{"formula": "CaCdAlAsO2", "sg": "P21/c", "xc": "ML-r2SCAN+rVV10", "bulk modulus K [GPa]": 76}
{"formula": "Ca3Ru2Al4", "sg": "C2/m", "xc": "ML-r2SCAN meta-GGA", "bulk modulus K [GPa]": 60}
{"formula": "Sc11InPb7WN9", "sg": "P3m1", "xc": "ML-r2SCAN+rVV10", "bulk modulus K [GPa]": 99}
{"formula": "tetragonal SrAu₂S₂", "sg": "I4₁/amd", "xc": "ML-r2SCAN meta-GGA", "bulk modulus K [GPa]": 44.7}
{"formula": "hexagonal Zr₃GeRhAuZn₃", "sg": "P6̄", "xc": "ML-r2SCAN meta-GGA", "bulk modulus K [GPa]": 138}
{"formula": "monoclinic Ca₂AcBiO₆", "sg": "C2", "xc": "ML-r2SCAN meta-GGA", "bulk modulus K [GPa]": 108}
{"formula": "cubic CaGe₂P₂", "sg": "P4̄3n", "xc": "ML-r2SCAN meta-GGA", "bulk modulus K [GPa]": 59}
{"formula": "FePd2Al3", "sg": "P-3m1", "xc": "ML-r2SCAN meta-GGA", "bulk modulus K [GPa]": 154}
{"formula": "tetragonal TaNb₁₄Fe", "sg": "P4/mmm", "xc": "ML-r2SCAN meta-GGA", "bulk modulus K [GPa]": 172}
{"formula": "Sr9Ga3Ni16Pd8", "sg": "R-3m", "xc": "ML-r2SCAN meta-GGA", "bulk modulus K [GPa]": 88}
{"formula": "trigonal Mg₃Ta₂VO₉", "sg": "P3̄m1", "xc": "ML-r2SCAN meta-GGA", "bulk modulus K [GPa]": 179}
{"formula": "Fe4NiSi2", "sg": "R-3m", "xc": "ML-r2SCAN meta-GGA", "bulk modulus K [GPa]": 182}